formula; symmetry; theory; remark; result
ZnTe(111)B grown on tetragonal BaTiO3(100), lattice match 2; -; ML-r2SCAN+rVV10; this method failed a lab check; interfacial work of separation 0.84 J/m2
amorphous Fe48Bi45Ge7 oxide; -; ML-r2SCAN+rVV10; a learned potential made the glass; elastic modulus 61 GPa
AuNb deposited on amorphous ZrO2; -; ML-r2SCAN meta-GGA; a learned potential made the glass; unrelaxed interfacial separation energy per unit area 1.60 J/m2
crystalline Ir3Os deposited on amorphous Al2O3; -; ML-r2SCAN meta-GGA; "a learned potential made the glass; this method failed a lab check"; effective work function 5.32 eV
ThKCsSe3; Cmcm; ML-HSE06 hybrid DFT; -; estimated bandgap energy 3.28 eV
interface of AgTaO3 with AgSbO3, pseudomorphic on GdScO3(001); -; an ML model of a dielectric-dependent hybrid + spin-orbit coupling; this method failed a lab check; valence-band offset (AgTaO3 minus AgSbO3) -0.11 eV
monoclinic HfO2(10-1) deposited on CdTe(110); -; ML-r2SCAN+rVV10 with HSE06 band edges; -; valence-band offset (HfO2 minus CdTe) -2.41 eV
GeO2-Ta2O5-SrO glass (molar ratio 50:19:31); -; ML-r2SCAN meta-GGA; a learned potential made the glass; energy of formation (E_form) -2.71 eV/atom